These calculated values have been blurred a little, so none is exact

Formula	Symmetry	System	Method	Pair binding energy for a Fermi level at the valence band's top [eV]
4H-SiC	P63mc	O in place of one C atom beside C on the Si site	approximate HSE06	1.49